Estimates from a network trained on simulations for known or invented materials:

Formula; Symmetry; System; Functional; Result
MgZr2Zn3GaRh2; Cc; (101) surface; ML-RPBE; E_ads(O) from RPBE -1.72 eV
(0001) Sn2S3 surface; R-3m, No. 166; -; an ML model of the study of adsorption in HSE06+D4 (starting from r2SCAN's structures); HSE06-D4 E_ad of H 0.66 eV